Predictions of a model fitted to DFT for known or invented materials (not simulated directly)

ML-r²SCAN+U gives FeTi6GeO16 in Pmmn a bulk modulus of 224 GPa.
ML-r²SCAN+rVV10 predicts that BiYNa2Te4 in P2/m, No. 10 has a bulk modulus of 34.0 GPa.